Values estimated by a neural network for real and hypothetical materials

crystal & symmetry & method & remark & maximum zone-center phonon frequency (no LO-TO splitting) [cm-1] \\
\hline
CdF$_{6}$Li$_{2}$Ni & R3, rhombohedral & ML-r2SCAN+U & without LO-TO splitting & 518 \\
BiPSe$_{3}$ & R3c, rhombohedral & ML-r2SCAN+U & without LO-TO splitting & 399 \\
ErNa$_{3}$O$_{8}$V$_{2}$ & P2$_{1}$/c, monoclinic & ML-DFT (r2SCAN) & without LO-TO splitting & 951 \\
MnNiB2Ru & P1 & ML-DFT (r2SCAN) & without LO-TO splitting & 684 \\
CuInAs2O4BrF & P-1 & ML-r2SCAN+rVV10 & without LO-TO splitting & 792 \\
BaCa$_{3}$OSb$_{2}$ & Pmma, orthorhombic & ML-r2SCANh & without LO-TO splitting & 369 \\
Ca$_{2}$MnO$_{6}$Ti & Fmmm, orthorhombic & ML-r2SCAN+U & without LO-TO splitting & 833 \\
La$_{4}$N$_{2}$O$_{4}$Ra & Cmcm, orthorhombic & ML-r2SCAN0 & without LO-TO splitting & 588 \\